The numbers that follow are not calculations or measurements: all are machine-learned estimates of what the specified method would give. Some random noise has been added.

Modelling a layer of CuAu(101) on a substrate of Ti-ended aluminium diboride-type TiB2(0001) with 11.6 atoms/nm² of C sandwiched between them (remark: not checked against measurements) with ML-r2SCAN, one finds that the film-substrate work of separation (including relaxation, with the impurity remaining on the surface where it is more stable) is 1.60 J/m².
In the case of B on the Ge sublattice and Mo at a site normally held by Ge on neighbouring sites in germanium, the binding energy (separated minus paired, all defects neutral) from ML-HSE06 is 0.3 eV.
[ML-r2SCAN] The segregation energy (minimum dopant energy over interface sites minus its energy within the semiconductor) for Bi substituting for Si at an interface site in the Pt7Cu (relaxed from COD 9017665)/SiGe(110) stack (remark: an idealized interface) is -1.1 eV.
For substitutional Y on the Ga site and a single O atom replacing As side by side in GaAs, ML-HSE06 gives the binding energy (neutral pair relative to its separate neutral parts, positive if bound) as 1.8 eV.
With exchange and correlation described by ML-HSE06, the defect-pair binding energy for the F interstitial directly beside Ni substituting for Ge in SiGe (remark: all defects neutral) is about 0.2 eV.
For the work of separation (relaxed separated slabs minus the joined interface, per unit area, with the impurity on its preferred side) of PtCoO2(01-12) (delafossite structure) coated with Nb(110), with B impurities at 1.4e15 cm⁻² at the boundary (remark: not checked against measurements), ML-r2SCAN yields about 1.9 J/m2.
The ML-HSE06 defect binding energy (pair and separate parts all uncharged, positive means bound) for the F monovacancy paired with one Nb atom in place of a host Ca atom at nearest-neighbour distance in fluorite CaF2 is -0.7 eV.
Going by ML-HSE06, the binding energy (energy released when two neutral defects form a neutral pair) for a complex of one Nb atom in an interstitial position and an interstitial Ag atom at nearest-neighbour separation in silicon should be 0.60 eV.
In this work, the pairwise binding energy for a pair of adjacent defects in Si (Fd-3m) comprising the Na interstitial and the S_i defect (remark: all defects neutral) at the ML-HSE06 level is about 1.26 eV.
